None of the values below was calculated or measured; each is a machine-learned estimate of what the named method would yield. Some random noise has been added.

For Zn at a site normally held by Ge at the junction of amorphous Tm₀.₉Zn₀.₁O₁.₄₅ and Ge(001) (remark: an idealized interface; a learned potential made the glass), the segregation energy (best interface site versus semiconductor bulk, negative values favour pile-up) at the ML-estimated r²SCAN level of theory is 0.4 eV.
Density functional theory with ML-estimated HSE06 puts the Eb for neutral defects (positive means attraction) for the Zr_i–Nb_Si center in diamond cubic silicon (No. 227) at 1.7 eV.
Next is substitutional Mg on the Si site placed at the Ni₂Ga₃-on-Si(001) interface (remark: an idealized interface), where ML-estimated r²SCAN puts the dopant segregation energy (positive if the dopant prefers the semiconductor interior to every interface site) at -2.0 eV.
[ML-estimated HSE06] The pairing energy for neutral defects (positive = bound) for the Al_Hf-Re_Zr associate in ordered Hf0.5Zr0.5O2 (Pc, ordered alloy structure) is 1.3 eV.
The ML-estimated r²SCAN result for the interface segregation energy (referenced to the dopant inside the semiconductor, negative if the best interface site attracts it) of Be occupying one Si site at the interface of AuCu₃ on Si(001) (remark: an idealized interface) is -2.11 eV.
System: a Zr–Mn defect pair (Zr<sub>i</sub>–Mn<sub>i</sub>) in zincblende SiGe (F-43m, #216, ordered alloy); functional: ML-estimated HSE06; complex binding energy (energy released on pairing) for neutral pair from neutral constituents: 0.80 eV.
Property: binding energy (positive if they attract) (between neutral defects); system: a substitutional Si atom next to a substitutional As atom in diamond-cubic germanium (Fd-3m, no. 227); ML-estimated HSE06 value: about 0.15 eV.
The ML-estimated HSE06 data give the E_bind (isolated defects minus complex) for neutral pair from neutral constituents for the Cl-Au pair (Cl_Si–Au_Si) in diamond cubic Si (No. 227) as 2.16 eV.
The ML-estimated r²SCAN prediction for the segregation energy (final minus initial energy as the dopant leaves the semiconductor interior for the best interface site) of CaAl₂ on Si(001) with a single C atom replacing Si at the interface (remark: an idealized interface) is -0.3 eV.
We consider Cr(110) on PbWO₄(101) (scheelite structure) with O at an areal density of 10.3 nm^-2 trapped beneath the film (remark: this method failed a lab check: a work of adhesion's change between two substrates), for which the ML-estimated r²SCAN+rVV10 relaxed separation work (lower of the values for leaving the impurity on the film or on the substrate) is about 0.23 J/m².
ML-estimated HSE06 | a single O interstitial bound to a single NV defect in Ge | interstitial trapping energy (energy before capture minus energy after, neutral charge states throughout) | about 1.6 eV
The value we adopt for the ML-estimated HSE06 attachment energy (one extra neutral interstitial joining a neutral cluster, positive if bound) of one N atom in an interstitial position trapped by the vacancy-centred Ga2V cluster in α-Ge is about 4.4 eV.
Turning to one Ni atom in an interstitial position at the interface that Si(111) forms with Al (remark: an idealized interface), the ML-estimated r²SCAN best-site segregation energy amounts to about -1.7 eV.
Entry for the complex formed by B on the Cd site and a Te vacancy defect in cubic cadmium telluride: ML-estimated HSE06 binding energy E_b (isolated defects minus complex) for neutral pair from neutral constituents = about 0.25 eV.
We report the ML-estimated r²SCAN minimum segregation energy (interface minus semiconductor interior, at the most favourable site) for Pd at an interstitial site at the interface of Ge(111) with an overlayer of Zr₂Rh (remark: an idealized interface) as -2.0 eV.
Question: For a film of TiAl(101) on HfO₂(001) (tetragonal zirconia structure) with N at a dose of 5.2e14 cm^-2 at the interface (remark: not checked against measurements), what is the relaxed work of separation (impurity left on the energetically preferred surface) in ML-estimated r²SCAN? Answer: 1.9 J/m².
